The numbers that follow are not calculations or measurements: all are machine-learned estimates of what the specified method would give. Some random noise has been added.

With exchange and correlation described by ML-predicted r2SCAN, the segregation energy per dopant atom for an interface between Y5Si3 and Ge (100) containing interstitial Li (remark: an idealized interface) is -1.0 eV.
If you need the E_bind (neutral pair from neutral constituents, positive if bound) for a H-on-O substitution adjacent to an interstitial Ni atom (H_{O}–Ni_{i}) in cubic In2O3, ML-predicted HSE06 gives about 1.49 eV.
Density functional theory with ML-predicted r2SCAN puts the segregation energy per atom (most stable interface position minus a position inside the semiconductor) for the F interstitial at the interface between YRh and Si (111) (remark: an idealized interface) at -1.0 eV.
Within ML-predicted HSE06, the incremental interstitial binding energy for the S4V cluster in silicon (Si) after capturing an interstitial N atom (remark: all defects neutral) comes to -1.7 eV.
